Machine-learning estimates, not calculations

cubic CaTe (100)/orthorhombic CaBr2 (100) by surrogate r2SCAN+rVV10 -> work of separation W_sep 0.5 J m⁻²
Pb (001)–rutile-structured GeO2 (101) interface by surrogate r2SCAN+rVV10 (remark: this method failed a lab check: a work of adhesion's change between two substrates) -> work of separation W_sep 0.7 J m⁻²
Mn5Si3-type Y5Si3 (0001)/hexagonal Tc (0001) by surrogate r2SCAN+rVV10 -> work of separation W_sep 3.52 J m⁻²
Cmcm V2B3(010) on P-3m1 Ta2C(0001) by surrogate r2SCAN+rVV10 -> work of separation W_sep 5.12 J m⁻²
I-42d MgGeAs2(100) on I-42m Cu2CdSiTe4(103) by surrogate r2SCAN+rVV10 -> work of separation W_sep 0.73 J m⁻²
cubic LaZn (100)/orthorhombic ZnGeN2 (010) by surrogate r2SCAN+rVV10 (remark: this method failed a lab check: work of separation) -> work of separation W_sep 3.11 J m⁻²
L21 Co2FeAl (111)/cubic FeNi3 (100) by surrogate r2SCAN+rVV10 -> work of separation W_sep 4.73 J m⁻²
Pd (001)–corundum-structured Ga2O3 (11−20) interface by surrogate r2SCAN+rVV10 (remark: this method failed a lab check: a work of adhesion's change between two substrates) -> work of separation W_sep 1.36 J m⁻²
spinel MgIn2S4 (100)/rock-salt KH (100) by surrogate r2SCAN+rVV10 -> work of separation W_sep 0.38 J m⁻²
L12 Ni3Si (110)/cubic Sc2O3 (110) by surrogate r2SCAN+rVV10 (remark: this method failed a lab check: work of separation) -> work of separation W_sep 2.33 J m⁻²
rhombohedral Pt2Te3 (0001)/orthorhombic RuGa2 (001) by surrogate r2SCAN+rVV10 (remark: this method failed a lab check: work of separation) -> work of separation W_sep 1.17 J m⁻²
tetragonal WSi2 (001)/cubic Cu3Au (100) by surrogate r2SCAN+rVV10 -> work of separation W_sep 3.83 J m⁻²
Cmcm Hf3AlN(001) on C2/m Y2Si2O7(110) by surrogate r2SCAN+rVV10 (remark: this method failed a lab check: work of separation) -> work of separation W_sep 1.73 J m⁻²
F-43m CdS(111)A on F-43m CuI(111)B by surrogate r2SCAN+rVV10 -> work of separation W_sep 0.9 J m⁻²
Im-3m Ta(110) on Fm-3m Al(111) by surrogate r2SCAN+rVV10 -> work of separation W_sep 3.92 J m⁻²
TiN(001) on La2O3(0001) (A-type sesquioxide structure) by surrogate r2SCAN+rVV10 (remark: this method failed a lab check: a work of adhesion's change between two substrates) -> work of separation W_sep 1.02 J m⁻²